Machine-learning estimates, not calculations

* Fd-3m LaRu2(110) on P-3m1 Ta2C(01-11): ML-r²SCAN+rVV10 work of separation 3.99 J/m²
* cubic bismuth silicon oxide (110) with a trigonal strontium metaantimonate (101̄1) overlayer: ML-r²SCAN+rVV10 work of separation 0.51 J/m²